Approximate values from a learned model.

IrCu3Sm (No. 11); ML-r²SCAN; absorptive part of the interband relative permittivity at 3 eV 14.0
Sn4Ca4Sr3 (No. 71); ML-r2SCAN+rVV10; estimated energy gap including spin-orbit interaction 0.02 eV
TlSb4F13 (No. 82); ML-r²SCAN; intensity of the strongest IR band 1317 km/mol
Mn2Ho2S7 (No. 227); ML-r2SCAN+rVV10 (remark: 4f moments left out); magnetic polarization J 0.328 T
P2_13 CoSi (110)/Fm-3m GeTe (110) interface; ML-r2SCAN+rVV10; interface dipole 0.55 eV
RbK4Cl5 (C2/m); ML-r²SCAN; r2SCAN band gap without spin-orbit coupling 5.86 eV
AgVRbO2F3 (No. 62); ML-r²SCAN; vm 2.10 km s⁻¹
ScFe4SrO7 (No. 4); ML-r2SCAN+U; Poisson's coefficient ν 0.357
SrAs7O9 (P4/mmm); ML-r²SCAN; Fermi-level density of states 0.101 per eV per atom
Mg2Sr2Sb3 (No. 12); ML-r2SCAN+rVV10 shifted to the HSE06 gap; n∞ 3.12
CuAlCr4Se8 (F-43m), neutral Se vacancy, Se-rich; ML-r2SCAN+rVV10; variation of the total magnetic moment 1.40 Bohr magnetons
Ca2Zn9InGa4Sn3 (P-4m2); ML-r²SCAN; R_min at the reflectivity dip 64.3 %
Nb6PC4 (Cmcm), neutral P vacancy, P-rich; ML-r²SCAN; formation energy before geometry optimization 2.94 eV
La3Pd7Al2 (I4/mmm); ML-r²SCAN; volume-normalised absorption cross-section of a small spherical particle in water over 700–1350 nm 6.45 μm²/μm³
Mg3BeTe4 (I-42m); ML-r2SCAN+rVV10 and r2SCAN; ⟨ħω_LO⟩ 39.1 meV
Ga9Ir2Ba3 (No. 71); ML-r²SCAN; lowest plasma frequency ωp 2.08 eV
BaGeCrO6 (P-31c); ML-r2SCAN + spin-orbit coupling; spin splitting of the valence band 0.00 meV
Al5Sb3Te3 (No. 8), T/K = 300; ML-r²SCAN; percent of heat-carrying phonon scattering due to four-phonon processes 14.5
Ti2Be2AlAg (R-3m); ML-r²SCAN; energy of the lowest plasmon mode 15.6 eV
Mn2Se2O5Cl2 (No. 81); ML-r²SCAN; spacing between the uppermost valence band and the next one of like spin 0.003 eV
protactinium pentabromide (PaBr5) (No. 15); ML-r2SCAN+rVV10; vib. free energy (600 K) -256 meV per atom
Ni5Ga4Sc12P5 (No. 71); ML-r²SCAN; spin polarisation P(EF) 4 %
Cr6AlCsO14 (No. 1); ML-r2SCAN+U and HSE06; maximum clamped-film piezoelectric constant e31,f 0.37 C/m2
interface of InxAl1−xAs (x = 0.1875) with MgS1−xTex (x = 0.125), (110) orientation, at the in-plane lattice constant of ZnS0.375Te0.625; ML-HSE06 + spin-orbit coupling; estimated Eg(MgS0.875Te0.125) 3.33 eV
AgYBaSe3 (No. 63), T/K = 300; ML-r2SCAN+rVV10; anharmonic phonon line width in % of frequency (heat-capacity-weighted average) 2.33
GaIrNi2Sc4 (No. 166); ML-r²SCAN; log-log slope of magnetic moment versus volume 5.32
ReTeSe (No. 216); ML-r²SCAN; sub-bandgap reflectance 0.361
ordered Sc0.25Ga0.75N (No. 31); ML-r²SCAN; energy of cohesion 4.90 eV/atom
cubic perovskite EuCsF3; ML-r²SCAN; charge-current spin polarization Pj 94 %
Ni2PtAu9 (P4/mmm); ML-r²SCAN; absorptive part of the interband relative permittivity at 1 eV 30.1
InCu14Cr (No. 123); ML-r²SCAN; vF,rms 6.69 ×10⁵ m/s
RhAg2RbF6 (No. 148); ML-HSE; estimated lowest direct bandgap including spin-orbit interaction 3.84 eV